At the ML-HSE level, Li5OsV4 (space group Pmmn) shows an estimated VBM–CBM gap of 0.00 eV.
According to ML-HSE, CaCl2F8 (space group P4/mcc) has an estimated VBM–CBM gap of 5.23 eV.
At the ML-HSE level, CaCdSi2P4 (space group I-4) shows an estimated VBM–CBM gap of 1.77 eV.
At the ML-HSE level, Sc2Ni2Ge (space group Immm) shows an estimated VBM–CBM gap of 0.00 eV.
At the ML-HSE level, Hf12Zr15Sb2PtRh2 (space group P2/c) shows an estimated VBM–CBM gap of 0.00 eV.
At the ML-HSE level, NaNbO3 (space group R-3c) shows an estimated VBM–CBM gap of 3.54 eV.
According to ML-HSE, LaZnInS3 (space group Pnma) has an estimated VBM–CBM gap of 1.88 eV.
According to ML-HSE, YbNb2Se2 (space group P-3m1) has an estimated VBM–CBM gap of 0.00 eV.